A fitted model's guesses for real and hypothetical materials.

nitrogen in hexagonal close-packed cobalt at 550 K / ML-r²SCAN / free energy of segregation to grain boundaries -0.53 eV
Pt with N in solid solution (400 K) / ML-r²SCAN / free energy of segregation to grain boundaries -0.45 eV
W with Ge in solid solution (600 K) / ML-r²SCAN / free energy of segregation to grain boundaries -1.51 eV
Ni with K in solid solution (650 K) / ML-r²SCAN / free energy of segregation to grain boundaries -2.00 eV
Na in Ru at 900 K / ML-r²SCAN / free energy of segregation to grain boundaries -0.92 eV
Sc in Au at 900 K / ML-r²SCAN / free energy of segregation to grain boundaries -0.14 eV
Al with Ir in solid solution (400 K) / ML-r²SCAN / free energy of segregation to grain boundaries -0.63 eV
C in Pt at 800 K / ML-r²SCAN / free energy of segregation to grain boundaries -0.32 eV
Mo with P in solid solution (900 K) / ML-r²SCAN / free energy of segregation to grain boundaries -1.75 eV
C in Ru at 650 K / ML-r²SCAN / free energy of segregation to grain boundaries -1.07 eV
Ir with Nb in solid solution (750 K) / ML-r²SCAN / free energy of segregation to grain boundaries -0.32 eV
Ta with Mn in solid solution (450 K) / ML-r²SCAN / free energy of segregation to grain boundaries -0.71 eV
Cu with N in solid solution (700 K) / ML-r²SCAN / free energy of segregation to grain boundaries -0.59 eV
Sr in Ag at 700 K / ML-r²SCAN / free energy of segregation to grain boundaries -0.87 eV
arsenic in hexagonal close-packed cobalt at 750 K / ML-r²SCAN / free energy of segregation to grain boundaries -0.49 eV
Ta with In in solid solution (600 K) / ML-r²SCAN / free energy of segregation to grain boundaries -0.36 eV